Estimates, from a fitted model

For each compound: ML-estimated elastic constant C44 [GPa]; ML-estimated bulk modulus [GPa]
Mo0.9Ta0.1, 107, 259
ErV, 29.1, 73
TeS3, 14.7, 14.3
Rb3Nb2N10, 11.1, 27.4
MoTaV, 57, 232
TbFe11Zr, 75, 131
Tb2Te3, 29.1, 54
Re0.8Ru0.2, 184, 356
Hg2Ru (No. 123), 27.0, 94
Al2In2La, 32.3, 65
Cs3Ge2Pd2F15, 13.5, 30.7
Fe0.9Ni0.1 (No. 225), 114, 146
Zn2Sn, 28.1, 57
FeBr5O14, 13.9, 29.7
Ag0.25Li0.75Cl, 9.2, 31.5
Ta0.05Nb0.95O2, 98, 228
Ni0.9Te0.1, 92, 168
RhInO3, 80, 208
CrPdPt, 121, 204
Sr3N2 (tristrontium dinitride) (No. 206), 24.9, 61
Si0.98Ga0.02, 67, 91
PbCuF4, 21.8, 60
Pd0.7Zr0.3, 59, 161
Mn0.4Pt0.6, 122, 197
Fd-3m Dy2Zr2O7, 91, 169
Ba0.4Pt0.6, 25.1, 79
Mo2.7O0.3Sb7, 64, 112
Mg3Ga2Si3O12, 82, 163
Li2SeBr6, 9.3, 16.8
Hf0.47Ta0.53, 31.7, 134
Si4P3, 49.0, 62
P63/mcm Zr0.2Mn0.8Br2.87, 5.9, 14.7